Surrogate-model predictions

[surrogate HSE06] silicon, interstitial H next to interstitial K: stabilization energy of the pair in H_i(+1) + K_i(+1) → H_i–K_i(+2) = -0.25 eV
[estimated HSE06] monoclinic HfO2 in P21/c, vacant O site directly beside an extra Li atom between lattice sites: binding energy (positive if they attract) (v_O(+2) + Li_i(+1) → v_O–Li_i(+3)) = -0.17 eV
[surrogate HSE06] wurtzite GaN, 1NN complex of one Fe atom in an interstitial position with P at a site normally held by N (remark: shallow levels aren't counted): +1/0 ionization level above the VBM = 2.67 eV
[ML-HSE06] θ-Al2O3, single Ga atom replacing Al paired with the Ge_Al substitutional defect at nearest-neighbour distance: binding energy (positive if they attract) (Ga_Al(0) + Ge_Al(-1) → Ga_Al–Ge_Al(-1)) = 0.03 eV
[surrogate HSE06] 3C-SiC in F-43m, complex of a Ti atom occupying a Si site and an extra, interstitial Cu atom: energy lowering upon pairing, Ti_Si(0) + Cu_i(-1) → Ti_Si–Cu_i(-1) = 0.61 eV
[ML-predicted HSE06] monoclinic ZrO2 in P21/c, In-on-Zr substitution immediately neighbouring the Sc-on-Zr substitution: energy released by the reaction In_Zr(0) + Sc_Zr(0) → In_Zr–Sc_Zr(0) = 1.02 eV